{"formula": "Se₀.₅₂Ge₀.₃₂Sb₀.₀₉As₀.₀₇ glass", "xc": "ML-HSE", "remark": "a learned potential made the glass", "estimated gap without tail states [eV]": 1.9}
{"formula": "Si₀.₄₆Ta₀.₃₄Al₀.₂O₂.₀₇ glass", "xc": "ML-r²SCAN", "remark": "a learned potential made the glass", "estimated energy gap including band tails [eV]": 3.8}
{"formula": "Mg₀.₅₈Si₀.₃₅Sr₀.₀₇O₁.₃₅ glass", "xc": "ML-HSE", "remark": "a learned potential made the glass", "estimated energy gap including band tails [eV]": 5.2}
{"formula": "S₀.₇Se₀.₁₃Ga₀.₀₈Ge₀.₀₅Si₀.₀₄ glass", "xc": "ML-HSE", "remark": "a learned potential made the glass", "estimated gap without tail states [eV]": 2.5}
{"formula": "glassy Ga₀.₇₅Ge₀.₁₃As₀.₁₂", "xc": "ML-r²SCAN+D3", "remark": "a learned potential made the glass", "estimated gap without tail states [eV]": 1.7}
{"formula": "amorphous S71Sb15Ge14", "xc": "ML-r²SCAN+D3", "remark": "a learned potential made the glass", "estimated gap without tail states [eV]": 2.0}
{"formula": "amorphous Ga10As3Te77Ge10", "xc": "ML-r²SCAN+D3", "remark": "a learned potential made the glass", "estimated gap without tail states [eV]": 0.9}
{"formula": "amorphous As78Y16Ti6 oxide", "xc": "ML-HSE", "remark": "a learned potential made the glass", "estimated energy gap including band tails [eV]": 4.5}